cubic ScPt (110)/tetragonal AlInAs2 (001) [zincblende (100)] stack; ML-r2SCAN+rVV10 with HSE06 band edges (remark: this method failed a lab check); barrier height ΦBp: 0.9 eV
orthorhombic RuB2 (110)/cubic BP (110) stack; ML-r2SCAN+rVV10 with HSE06 band edges (remark: this method failed a lab check); barrier height ΦBp: 0.8 eV
rhombohedral Ni3C (01-12)/orthorhombic OsP2 (101) stack; ML-r2SCAN+rVV10 with HSE06 band edges (remark: this method failed a lab check); barrier height ΦBp: 0.6 eV
bcc Mo (111)/cubic MgAl2O4 (100) stack; ML-r2SCAN+rVV10 with HSE06 band edges (remark: this method failed a lab check); barrier height ΦBp: 4.5 eV
fcc Pt (111)/post-perovskite CaPtO3 (010) stack; ML-r2SCAN+rVV10 with HSE06 band edges (remark: this method failed a lab check); barrier height ΦBp: 1.2 eV
rock-salt LaBi (100)/cubic AlP (100) stack; ML-r2SCAN+rVV10 with HSE06 band edges (remark: this method failed a lab check); barrier height ΦBp: 1.4 eV
rhombohedral LiPb (01-12)/tetragonal Ba2PbO4 (001) stack; ML-r2SCAN+rVV10 with HSE06 band edges (remark: this method failed a lab check); barrier height ΦBp: 2.6 eV
R-3m Bi(0001) on C2/m HgCdO2(11-1); ML-r2SCAN+rVV10 with HSE06 band edges (remark: this method failed a lab check); barrier height ΦBp: 1.8 eV
Fd-3m ZrW2(100) on P-4m2 CdZnTe2(100) [zincblende (110)]; ML-r2SCAN+rVV10 with HSE06 band edges (remark: this method failed a lab check); barrier height ΦBp: 1.0 eV
Cmcm Nb2B3(010) on P4/nmm LaCuOSe(102); ML-r2SCAN+rVV10 with HSE06 band edges (remark: this method failed a lab check); barrier height ΦBp: 1.5 eV
Fm-3m Au(110) on P4/nmm MoO3(001); ML-r2SCAN+rVV10 with HSE06 band edges (remark: this method failed a lab check); barrier height ΦBp: 1.8 eV
cubic LaMg2 (100)/zinc-blende AlSb (110) stack; ML-r2SCAN+rVV10 with HSE06 band edges (remark: this method failed a lab check); barrier height ΦBp: 0.7 eV
β-W (110)/β-SiB3 (110) stack; ML-r2SCAN+rVV10 with HSE06 band edges (remark: this method failed a lab check); barrier height ΦBp: 1.4 eV
CsCl-type TmTl (100)/trigonal Ho2O2Se (01-11) stack; ML-r2SCAN+rVV10 with HSE06 band edges (remark: this method failed a lab check; 4f levels left out); barrier height ΦBp: 2.6 eV
α2-Ti3Al (10-10)/rock-salt TbN (100) stack; ML-r2SCAN+rVV10 with HSE06 band edges (remark: this method failed a lab check; 4f levels left out); barrier height ΦBp: 1.1 eV
orthorhombic PdSi (011)/trigonal Sm2O2S (0001) stack; ML-r2SCAN+rVV10 with HSE06 band edges (remark: this method failed a lab check; 4f levels left out); barrier height ΦBp: 2.6 eV
Fm-3m NbN(100) on P63mc GaN(11-20); ML-r2SCAN+rVV10 with HSE06 band edges (remark: this method failed a lab check); barrier height ΦBp: 2.2 eV
fcc Pt (111)/cubic KHgF3 (100) stack; ML-r2SCAN+rVV10 with HSE06 band edges (remark: this method failed a lab check); barrier height ΦBp: 1.3 eV
hexagonal NbN (10-10)/tetragonal Zr3GeO8 (001) stack; ML-r2SCAN+rVV10 with HSE06 band edges (remark: this method failed a lab check); barrier height ΦBp: 3.5 eV
Pnma TiSi(001) on Fd-3m La2Zr2O7(110); ML-r2SCAN+rVV10 with HSE06 band edges (remark: this method failed a lab check); barrier height ΦBp: 4.1 eV
cubic CoAl (100)/hexagonal Na3Sb (0001) stack; ML-r2SCAN+rVV10 with HSE06 band edges (remark: this method failed a lab check); barrier height ΦBp: 1.2 eV
Pm-3m NiAl(111) on Pnma SrZrO3(001); ML-r2SCAN+rVV10 with HSE06 band edges (remark: this method failed a lab check); barrier height ΦBp: 4.1 eV
fluorite-type PtIn2 (111)/rhombohedral LaSb5O12 (10-11) stack; ML-r2SCAN+rVV10 with HSE06 band edges (remark: this method failed a lab check); barrier height ΦBp: 3.2 eV
NiAs-type RhTe (10-10)/cubic Cu3TaSe4 (110) stack; ML-r2SCAN+rVV10 with HSE06 band edges (remark: this method failed a lab check); barrier height ΦBp: 0.8 eV
TiSi2 (010) (Cmcm)/orthorhombic Ag3AsS4 (010) stack; ML-r2SCAN+rVV10 with HSE06 band edges (remark: this method failed a lab check); barrier height ΦBp: 0.9 eV
bcc Li (111)/hexagonal MoSe2 (0001) stack, fit 2; ML-r2SCAN+rVV10 with HSE06 band edges (remark: this method failed a lab check); barrier height ΦBp: 0.9 eV
trigonal PtSe2 (0001)/cubic RuSi (110) stack; ML-r2SCAN+rVV10 with HSE06 band edges (remark: this method failed a lab check); barrier height ΦBp: 0.4 eV
Fm-3m Pt(111) on Pnma MgB4(100); ML-r2SCAN+rVV10 with HSE06 band edges (remark: this method failed a lab check); barrier height ΦBp: -0.4 eV
tetragonal TiAl (101)/orthorhombic PdSe2 (001) stack; ML-r2SCAN+rVV10 with HSE06 band edges (remark: this method failed a lab check); barrier height ΦBp: 0.3 eV
cubic ErSb (100)/rhombohedral Ba2PCl (10-14) stack; ML-r2SCAN+rVV10 with HSE06 band edges (remark: this method failed a lab check; 4f levels left out); barrier height ΦBp: 1.1 eV
TaN (11-20) (P-62m)/rhombohedral SrNiF6 (11-20) stack; ML-r2SCAN+rVV10 with HSE06 band edges (remark: this method failed a lab check); barrier height ΦBp: 3.4 eV
tetragonal CuAu (101)/tetragonal K2MgH4 (001) stack; ML-r2SCAN+rVV10 with HSE06 band edges (remark: this method failed a lab check); barrier height ΦBp: 2.3 eV